crystal & space group & theory & remark & result \\
\hline
a-Ga0.72B0.28O0.629N0.581 & - & ML-r2SCAN & a learned potential made the glass & total dielectric constant (electronic + ionic) 10.7 \\
K2FrPaO4 & P2/m & ML-r2SCAN & - & me* 1.83 m_e \\
CaCN2 (01-12) (R-3m) on ZnTe (110) (F-43m) & - & ML-r2SCAN+rVV10 with HSE06 band edges & - & valence-band edge of CaCN2 above that of ZnTe -1.41 eV \\
amorphous Sb53Al33Zn10Ga4 oxide & - & ML-r2SCAN+rVV10 & a learned potential made the glass & mass density (ρ) 5.25 g/cc \\